# A fitted model's guesses for materials that may not exist (not calculations)

When a film of largely disordered CuTi on a-HfO$_{2}$ is calculated with ML-r2SCAN (remark: a learned potential made the glass; this method failed a lab check), the effective metal work function is 3.71 eV. We ran ML-r2SCAN on a film of LaRh on a-HfO$_{2}$, interfacial oxygen 4.5 nm⁻² (remark: a learned potential made the glass; this method failed a lab check) and found that its effective metal work function is 3.66 eV. When a film of crystalline Os$_{3}$ZrN$_{4}$ on a-Al$_{2}$O$_{3}$ is calculated with ML-r2SCAN (remark: a learned potential made the glass; this method failed a lab check), the effective metal work function is 4.68 eV. When Tl3Cr on amorphous Al2O3 is calculated with ML-r2SCAN (remark: a learned potential made the glass; this method failed a lab check), the effective metal work function is 3.82 eV. When a film of crystalline Zr$_{3}$ScC$_{4}$ on a-ZrO$_{2}$ is calculated with ML-r2SCAN (remark: a learned potential made the glass; this method failed a lab check), the effective metal work function is 3.63 eV. When largely disordered Be3Ni on amorphous ZrO2 with 7 O/nm² between them is calculated with ML-r2SCAN (remark: a learned potential made the glass; this method failed a lab check), the effective metal work function is 3.67 eV. We ran ML-r2SCAN on a film of crystalline TaSnN$_{2}$ on a-ZrO$_{2}$, interfacial oxygen 4.5 nm⁻² (remark: a learned potential made the glass; this method failed a lab check) and found that its effective metal work function is 4.43 eV. We ran ML-r2SCAN on a film of Ni$_{3}$Hf on a-Al$_{2}$O$_{3}$ (remark: a learned potential made the glass; this method failed a lab check) and found that its effective metal work function is 4.10 eV.